Surrogate-model predictions (not first-principles results).

Crystal & Space group & Case & Functional & Result \\
\hline
Cr2Si2PdSe4S4 & P2/m, #10 & at 300 K & ML-r²SCAN & coherences' conductivity κC as a percentage of total lattice thermal conductivity 1 \\
Bi2PaScSr2O9 & P21/c, #14 & - & ML-r²SCAN & band gap pressure coefficient -7 meV/GPa \\